crystal, symmetry, system, theory, remark, result
BaZnO2, Cmcm, -, ML-r2SCAN and HSE06, -, static relative permittivity 16.4
CaMgZnGa2, I-4m2, (116) surface, ML-RPBE, -, N adsorption energy (RPBE) -0.14 eV
Hf5VIn2Ga3O20(10-1) surface, P21/m, -, an ML model of the study of adsorption in HSE06+D4 (starting from r2SCAN's structures), -, ΔE_C* (HSE06+D4) 3.91 eV
HfNiSn, F-43m, Sb at the Sn position, ML-HSE06, further charges may be stable, (0/-) CTL above the VBM 0.84 eV